Machine-learning estimates, not calculations

{"formula": "monoclinic HfO2", "sg": "P21/c", "case": "Lu on Hf's site next to P on Hf's site", "xc": "surrogate hybrid DFT (HSE06)", "binding energy (positive if they attract) (Lu_Hf(+1) + P_Hf(+1) → Lu_Hf–P_Hf(+2)) [eV]": 0.63}